Throughout this document, values are a machine-learned model's estimates of what the named functional would produce, not calculations or measurements. Some random noise has been added.

Our ML-estimated r2SCAN estimate of the solute segregation energy (energy with the dopant at its preferred interface site less that with it in the semiconductor) for Hf at an interstitial site sitting between the Hf5Si3 (Mn5Si3 type) film and the SiGe(110) surface (remark: an idealized interface) is -2.64 eV.
According to ML-estimated HSE06, the pair binding energy (energy of the isolated neutral defects minus that of the neutral pair) for SiGe containing Sr on the Si sublattice and Cr on the Si sublattice as nearest neighbours equals about 0.9 eV.
Within the ML-estimated r2SCAN approximation, the interface segregation energy for a single N interstitial in the interfacial region of Ti (hcp)/SiGe(001) (remark: an idealized interface) takes the value about -2.16 eV.
Note on the Zr_i defect paired with substitutional Y on the Si site at nearest-neighbour distance in Si (Fd-3m): binding energy (neutral pair relative to its separate neutral parts, positive if bound) with ML-estimated HSE06 is 2.6 eV.
ML-estimated r2SCAN predicts the segregation energy (final minus initial energy as the dopant leaves the semiconductor interior for the best interface site) for interstitial Cl at the Ge(110) face beneath a layer of LaCu2 (remark: an idealized interface) to be about -4.4 eV.
What does ML-estimated r2SCAN+rVV10 give for the relaxed work of separation (impurity left on the energetically preferred surface) of a layer of In(101) on a substrate of Al-ended Ta2AlC(0001) (211 MAX structure) with Cr at an areal density of 7.2 nm^-2 sandwiched between them (remark: this method has passed no lab check, and failed one on pairs that react)? about 2.70 J/m2.
If ML-estimated HSE06 is used for the 1NN complex of the Ni_Zn substitutional defect with Bi occupying one Zn site in zinc-blende ZnTe (remark: all defects neutral), the resulting defect-defect binding energy is about 1.11 eV.
In the case of the Cr(110)/Si2N2O(010) (sinoite structure) stack with 8.1 H atoms per square nanometre between the layers (remark: not checked against measurements), the work of separation (relaxed, with the impurity staying on whichever surface gives the lower energy) from ML-estimated r2SCAN is about 2.3 J/m².
